formula, space group, system, functional, specific surface energy [J/m²]
Nb2N3, P42/nmc, (201) surface, ML-r²SCAN, 1.57
CuAu₂Zn(221) slab, "Fm3̄m, no. 225", -, ML-r²SCAN, 1.10
CuHgInS₃(010) slab, "Cm, no. 8", -, ML-r²SCAN, 0.39
BaBi₆O₄(TeO₄)₄(11̄0) slab, "P1̄, no. 2", -, ML-r²SCAN, 0.50